Estimates from a network trained on simulations for known or invented materials (not simulated directly):

When Sr2OSe (Cmcm) is calculated with ML-r2SCAN+rVV10, the predicted SOC-corrected minimum direct gap is 2.52 eV.
We ran ML-HSE06 on Rb2PoTeO6 (Fm-3m) and found that its predicted SOC-corrected minimum direct gap is 3.04 eV.
We ran ML-HSE06 on K3BiO3 (P213) and found that its predicted SOC-corrected minimum direct gap is 4.31 eV.
When KTeMgO4 (P321) is calculated with ML-HSE06, the predicted SOC-corrected minimum direct gap is 3.17 eV.
We ran ML-r²SCAN on Ba3RuO5 (Pnma) and found that its predicted SOC-corrected minimum direct gap is 0.64 eV.
We ran ML-HSE06 on FrAuThTe3 (P21/c) and found that its predicted SOC-corrected minimum direct gap is 1.43 eV.
When YOI (R-3m) is calculated with ML-r2SCAN+rVV10, the predicted SOC-corrected minimum direct gap is 3.24 eV.
When Cu2CdGeS2Se2 (C2) is calculated with ML-GW (G0W0@HSE06), the predicted SOC-corrected minimum direct gap is 1.13 eV.
When SiBrClO (C2/m) is calculated with ML-HSE06, the predicted SOC-corrected minimum direct gap is 6.33 eV.
We ran ML-r2SCAN+rVV10 on TaOTeI (R3m) and found that its predicted SOC-corrected minimum direct gap is 0.67 eV.
When Ra3In2O5Br2 (I4/mmm) is calculated with ML-HSE06, the predicted SOC-corrected minimum direct gap is 2.78 eV.
When MgZnSn2As4 (I-4) is calculated with ML-HSE06, the predicted SOC-corrected minimum direct gap is 0.85 eV.